## trigonal ZnInON (space group P3m1, No. 156), (Zn_In + In_Zn) defect complex, charge: 0
ML-DFT-r2SCAN results
swap energy ΔE<sub>swap</sub> for two nearby atoms: 0.3 eV

## CuBi2S4 (space group Fd-3m), Cu and Bi on each other's sites, charge: 0
ML-DFT-r2SCAN results
swap energy ΔE<sub>swap</sub> for two nearby atoms: 0.7 eV

## monoclinic SrNiV<sub>2</sub>O<sub>7</sub> (space group P2<sub>1</sub>/c, No. 14), (Ni_Sr + Sr_Ni) defect complex, charge: 0
ML-r2SCAN+U results
swap energy ΔE<sub>swap</sub> for two nearby atoms: 2.5 eV

## cubic Al<sub>2</sub>VSb (space group Fm-3m, No. 225), one aluminum and one vanadium atom with their lattice sites swapped, charge: 0
ML-DFT-r2SCAN results
swap energy ΔE<sub>swap</sub> for two nearby atoms: 1.0 eV

## tetragonal SnSiO<sub>4</sub> (space group I4<sub>1</sub>md, No. 109), (Si_Sn + Sn_Si) defect complex, charge: 0
ML-DFT-r2SCAN results
swap energy ΔE<sub>swap</sub> for two nearby atoms: 0.1 eV

## rhombohedral GaTaN<sub>2</sub> (space group R3m, No. 160), (N_Ta + Ta_N) defect complex, charge: 0
ML-DFT-r2SCAN results
swap energy ΔE<sub>swap</sub> for two nearby atoms: 10.2 eV

## trigonal Mg<sub>2</sub>ZnCr<sub>6</sub>Se<sub>12</sub> (space group P3m1, No. 156), (Zn_Cr + Cr_Zn) defect complex, charge: 0
ML-r2SCAN+rVV10 results
swap energy ΔE<sub>swap</sub> for two nearby atoms: 1.0 eV

## orthorhombic Li<sub>5</sub>Ge<sub>4</sub> (space group Amm2, No. 38), (Ge_Li + Li_Ge) defect complex, charge: 0
ML-DFT-r2SCAN results
swap energy ΔE<sub>swap</sub> for two nearby atoms: 1.3 eV